Q: What does ML-DFT-r2SCAN give for Hf3Sr2Se8 (C2/m)?
A: The ionic permittivity is 12.

Task: estimate the ML-DFT-r2SCAN result for SnCaCu2TeS3 (P-1).
Answer: ionic permittivity 5